Crystal  Symmetry  Case  Method  Remark  Defect formation energy at the valence band maximum (q = -1) [eV]
PaLi4KO5  P-1  interstitial O, Δμ at the growth limit of lowest defect ΔHf  ML-r2SCAN with HSE06 band edges  further charges may be stable  4.27
NbLuO4  C2/c  Ti at the Lu position, Δμ at the growth limit of lowest defect ΔHf  ML-r2SCAN with HSE06 band edges  further charges may be stable  5.73
orthorhombic GaAgS2  -  Mg at the Ga position, Δμ at the growth limit of lowest defect ΔHf  ML-r2SCAN with HSE06 band edges  further charges may be stable  1.41
Li4P2S6  P-3m1  F at the S position, Δμ at the growth limit of lowest defect ΔHf  ML-r2SCAN with HSE06 band edges  further charges may be stable  3.34
ordered MgTe0.5Se0.5  P3m1  N at the Se position, Δμ at the growth limit of lowest defect ΔHf  ML-r2SCAN+rVV10 with HSE06 band edges  further charges may be stable  2.71
ZnDy2S4  Pnma  H at the S position, Δμ at the growth limit of lowest defect ΔHf  ML-r2SCAN with HSE06 band edges  further charges may be stable  4.49
CuYBaTe3  Cmcm  Cu vacancy, Δμ at the growth limit of lowest defect ΔHf  ML-r2SCAN+rVV10 with HSE06 band edges  further charges may be stable  0.59
Si2Sn2Ge3Ru4  F222  Sn antisite on the Ge site, Δμ at the growth limit of lowest defect ΔHf  ML-r2SCAN+rVV10 with HSE06 band edges  further charges may be stable  1.10
CdSbS2Cl  Pnma  In at the Cd position, Δμ at the growth limit of lowest defect ΔHf  ML-r2SCAN with HSE06 band edges  further charges may be stable  2.78
ordered In0.5Al0.5P  P-4m2  Mg at the In position, Δμ at the growth limit of lowest defect ΔHf  ML-r2SCAN with HSE06 band edges  further charges may be stable  1.45
TaRhBa4O8  Cmmm  F at the O position, Δμ at the growth limit of lowest defect ΔHf  ML-r2SCAN with HSE06 band edges  further charges may be stable  4.12
orthorhombic WO3  Pbcn  Ta at the W position, Δμ at the growth limit of lowest defect ΔHf  ML-r2SCAN with HSE06 band edges  further charges may be stable  2.36